Task: estimate the ML-r2SCAN result for PbNiTi9Zr3O27 [Pm, monoclinic].
Answer: ion-clamped dielectric constant (r²SCAN) 5.86

Task: estimate the ML-r2SCAN result for crystalline Hf3IrC4 on amorphous Al2O3 (remark: a learned potential made the glass; this method failed a lab check).
Answer: effective work function (EWF) 4.22 eV

Task: estimate the ML-r2SCAN0 result for the neutral V(S) defect in Mg3Hf2As2S12O9 [Cc, monoclinic] (S-rich).
Answer: defect formation enthalpy ΔHf 0.59 eV

Task: estimate the ML-r2SCAN with HSE06's shift result for W17Te71Se12 glass (at.%) (remark: a learned potential made the glass; this method failed a lab check).
Answer: estimated Tauc-plot optical bandgap 0.87 eV